| Formula | Method | Remark | Predicted Tauc optical gap [eV] |
|---|---|---|---|
| Sn₂₈Mg₆Ge₁₇S₄₉ glass | ML-r²SCAN with HSE06's shift | a learned potential made the glass; this method failed a lab check | 1.28 |
| amorphous Hf56Ta44 oxynitride with 10% N | ML-r²SCAN with HSE06's shift | a learned potential made the glass; this method failed a lab check | 4.10 |
| Si₀.₅₄Ca₀.₃₄Al₀.₁₂O₀.₇₃₄N₀.₅₇₇ glass | ML-r²SCAN with HSE06's shift | a learned potential made the glass; this method failed a lab check | 4.98 |
| (HfO₂)₀.₃₆(BaO)₀.₃₃(ZrO₂)₀.₃₁ glass | ML-r²SCAN with HSE06's shift | a learned potential made the glass; this method failed a lab check | 5.32 |
| Al₀.₄₅Si₀.₃₉Zr₀.₁₆O₁.₀₀₁N₀.₅₁₆ glass | ML-r²SCAN with HSE06's shift | a learned potential made the glass; this method failed a lab check | 4.09 |
| amorphous Zn77W15Ge8 oxide | ML-r²SCAN with HSE06's shift | a learned potential made the glass; this method failed a lab check | 3.43 |
| La2O3-ZrO2-Al2O3 glass (40 mol% ZrO2 and 12.8 mol% Al2O3, balance La2O3) | ML-r²SCAN with HSE06's shift | a learned potential made the glass; this method failed a lab check | 5.27 |
| (SiO₂)₀.₇₅(Y₂O₃)₀.₁₆₉(Al₂O₃)₀.₀₈₁ glass | ML-r²SCAN with HSE06's shift | a learned potential made the glass; this method failed a lab check | 6.53 |
| Y₂₃Ge₂₄As₁₅Se₃₈ glass | ML-r²SCAN with HSE06's shift | a learned potential made the glass; this method failed a lab check | 1.52 |
| (ZnO)₀.₆₅₅(In₂O₃)₀.₁₀₇(Ga₂O₃)₀.₀₈₃(SiO₂)₀.₁₅₅ glass | ML-r²SCAN with HSE06's shift | a learned potential made the glass; this method failed a lab check | 2.69 |
| amorphous Hf62Ge32Nb6 oxide | ML-r²SCAN with HSE06's shift | a learned potential made the glass; this method failed a lab check | 4.80 |
| amorphous In71Zn23W6 oxide | ML-r²SCAN with HSE06's shift | a learned potential made the glass; this method failed a lab check | 2.40 |
| Zr₂₄Ge₂₉As₂₈Sb₁₉ glass | ML-r²SCAN with HSE06's shift | a learned potential made the glass; this method failed a lab check | 1.23 |
| In₄Te₅₅Se₄₁ glass | ML-r²SCAN with HSE06's shift | a learned potential made the glass; this method failed a lab check | 0.66 |
| Ga₁₆Si₂₀Se₃₈S₂₆ glass | ML-r²SCAN with HSE06's shift | a learned potential made the glass; this method failed a lab check | 2.34 |
| (SiO₂)₀.₆₄₁(TiO₂)₀.₂₇₂(Al₂O₃)₀.₀₈₇ glass | ML-r²SCAN with HSE06's shift | a learned potential made the glass; this method failed a lab check | 4.63 |
| (B₂O₃)₀.₃₃₆(Y₂O₃)₀.₂₂₇(SiO₂)₀.₄₃₈ glass | ML-r²SCAN with HSE06's shift | a learned potential made the glass; this method failed a lab check | 6.65 |
| (Al₂O₃)₀.₂₇₄(BaO)₀.₃₆₉(CaO)₀.₃₅₇ glass | ML-r²SCAN with HSE06's shift | a learned potential made the glass; this method failed a lab check | 4.92 |
| amorphous Si43Co31B13Ba13 oxide | ML-r²SCAN with HSE06's shift | a learned potential made the glass; this method failed a lab check | 4.44 |
| amorphous Ta51Pb32Ti17 oxide | ML-r²SCAN with HSE06's shift | a learned potential made the glass; this method failed a lab check | 4.04 |
| amorphous Ta51Bi49 oxide | ML-r²SCAN with HSE06's shift | a learned potential made the glass; this method failed a lab check | 3.98 |
| (SiO₂)₀.₅₆(BaO)₀.₄₄ glass | ML-r²SCAN with HSE06's shift | a learned potential made the glass; this method failed a lab check | 5.94 |
| Si₀.₄₈Sc₀.₄₆B₀.₀₆O₁.₀₂N₀.₄₈ glass | ML-r²SCAN with HSE06's shift | a learned potential made the glass; this method failed a lab check | 4.49 |
| (SiO₂)₀.₄₈₂(B₂O₃)₀.₁₇₆(GeO₂)₀.₃₄₁ glass | ML-r²SCAN with HSE06's shift | a learned potential made the glass; this method failed a lab check | 6.10 |
| Si₀.₉₄Al₀.₀₆O₁.₄₃₃N₀.₃₅₈ glass | ML-r²SCAN with HSE06's shift | a learned potential made the glass; this method failed a lab check | 5.90 |
| (TeO₂)₀.₆₆(ZrO₂)₀.₃₄ glass | ML-r²SCAN with HSE06's shift | a learned potential made the glass; this method failed a lab check | 3.75 |
| Hf₀.₇Si₀.₂Ba₀.₁O₀.₈₉₁N₀.₆₇₂ glass | ML-r²SCAN with HSE06's shift | a learned potential made the glass; this method failed a lab check | 3.59 |
| Ti₁₃Ge₂₃As₂₄Se₄₀ glass | ML-r²SCAN with HSE06's shift | a learned potential made the glass; this method failed a lab check | 1.20 |
| (HfO₂)₀.₇₁(ZnO)₀.₂₁₅(Nb₂O₅)₀.₀₇₅ glass | ML-r²SCAN with HSE06's shift | a learned potential made the glass; this method failed a lab check | 4.44 |
| (Y₂O₃)₀.₆₄(B₂O₃)₀.₃₆ glass | ML-r²SCAN with HSE06's shift | a learned potential made the glass; this method failed a lab check | 5.94 |
| amorphous Co71Si29 oxide | ML-r²SCAN with HSE06's shift | a learned potential made the glass; this method failed a lab check | 3.98 |
| Ag₅₅Ge₇Te₃₈ glass | ML-r²SCAN with HSE06's shift | a learned potential made the glass; this method failed a lab check | 0.86 |